Estimates from a network trained on simulations.

Crystal	Theory	Interface dipole potential step ΔV [eV]
P42/mnm MnF2(100) on I41/amd ScVO4(101)	ML-r²SCAN+rVV10	1.02
YAlO3(001) [Pnma] with a ZnAl2Te4(100) [I-4] overlayer	ML-r²SCAN+rVV10	0.19
SrBi2O4(100) [C2/m] with a SrCuAs(0001) [P63/mmc] overlayer	ML-r²SCAN+rVV10	0.14
Ba5Ta4O15(0001) [P-3m1] with a NaCl(100) [Fm-3m] overlayer	ML-r²SCAN+rVV10	1.23
P63/mmc Ta2AlC(0001) on I4/mmm Ca4Sb2O(001)	ML-r²SCAN+rVV10	2.55
SiO2(10-11) [P3221] with a PdSi(011) [Pnma] overlayer, fit 3	ML-r²SCAN+rVV10	-1.91
Ge(110) [Fd-3m] with a Ti5Se4(100) [I4/m] overlayer, fit 2	ML-r²SCAN+rVV10	-1.26
SrMoO4(001) [I41/a] with a ScRh3(100) [Pm-3m] overlayer	ML-r²SCAN+rVV10	0.78
Pm-3m FeRh(100) on F-43m ZnSe(110)	ML-r²SCAN+rVV10	-0.44
K2PtCl4(100) [P4/mmm] with a CdZnTe2(100) [P-4m2] [zincblende (110)] overlayer	ML-r²SCAN+rVV10	1.00
Fm-3m LaS(100) on Fm-3m K2O(111)	ML-r²SCAN+rVV10	1.56
I4/mmm Bi2O2Se(103) on R-3c LaAlO3(10-14)	ML-r²SCAN+rVV10	-0.28
AgYTe2(100) [P-421m] with a TaC(100) [Fm-3m] overlayer, fit 2	ML-r²SCAN+rVV10	-1.33
Pm-3n Nb3Te(110) on I-42m Cu2CdGeTe4(001)	ML-r²SCAN+rVV10	-1.07
CsPbCl3(100) [Pm-3m] with a NaF(100) [Fm-3m] overlayer	ML-r²SCAN+rVV10	-0.45
R-3c Al2O3(11-23) on C2/c Y2SiO5(11-1), fit 2	ML-r²SCAN+rVV10	0.45
MnS(100) [Fm-3m] with a GaN(0001)A [P63mc] overlayer	ML-r²SCAN+rVV10	0.49
Sr3V2O8(0001) [R-3m] with a LiO(0001) [P63/mmc] overlayer	ML-r²SCAN+rVV10	-0.12
BaHCl(001) [P4/nmm] with a NbAs(101) [I41md] overlayer, fit 3	ML-r²SCAN+rVV10	0.88
AgGaTe2(110) [I-42d] with a CaTiO3(100) [Pnma] overlayer	ML-r²SCAN+rVV10	-0.92
Ba4As2O(001) [I4/mmm] with a Ba2ZrO4(001) [I4/mmm] overlayer	ML-r²SCAN+rVV10	-1.20
Cu2GeS3(010) [Cc] with a GaSb(110) [F-43m] overlayer	ML-r²SCAN+rVV10	-0.66
BiPO4(10-10) [P3121] with a ZnTe(111)B [F-43m] overlayer	ML-r²SCAN+rVV10	-0.04
Fm-3m CsF(100) on I41/amd ZrGeO4(100)	ML-r²SCAN+rVV10	-2.60
Mg2SiO4(101) [Pnma] with an YH2(111) [Fm-3m] overlayer	ML-r²SCAN+rVV10	1.28
4H SiC(10-10) with a MgGeN2(010) [Pna21] overlayer	ML-r²SCAN+rVV10	-1.15
TiS2(0001) [P-3m1] with a Te(10-10) [P3121] overlayer	ML-r²SCAN+rVV10	-1.25
Mg2Sn(110) [Fm-3m] with a PbSe(100) [Fm-3m] overlayer	ML-r²SCAN+rVV10	-0.21
AgAlTe2(101) [I-42d] with a La4Ti3O12(0001) [R-3] overlayer	ML-r²SCAN+rVV10	-1.81
InGaP2(112) [P-4m2] [zincblende (110)] with an AlInAs2(100) [P-4m2] [zincblende (110)] overlayer	ML-r²SCAN+rVV10	-0.09
P21/c LaTaO4(001) on P42/nmc ZrO2(001)	ML-r²SCAN+rVV10	-1.17
Bi2Se3(0001) [R-3m] with a KCl(110) [Fm-3m] overlayer	ML-r²SCAN+rVV10	-0.23